Rough figures, taken from calculations and perturbed at random

1. corundum (alumina), Zn_Al-Ti_Al: approximate DFT-HSE06 binding energy Eb (isolated defects minus complex) for Ti_Al^{1-} + Zn_Al^{1-} ⇌ (Ti_Al–Zn_Al)^{2-} -0.6 eV